# Machine-learning estimates for known or invented materials (not calculations)

We ran ML-r2SCAN meta-GGA on a dilute Rh solute in Sn [I41/amd] and found that its solution energy relative to the elemental solute is -0.4 eV. When NaAgPdO3 [Pbca] is calculated with ML-r2SCAN+U, the static dielectric constant ε_0 is 12. We ran ML-r2SCAN meta-GGA on amorphous Ta47N33Nb20 oxide (remark: a learned potential made the glass) and found that its dielectric constant κ (static) is 19. We ran ML-HSE06 hybrid DFT on CsV(TeO4)2 [P-4m2] and found that its high-frequency relative permittivity is 4.0.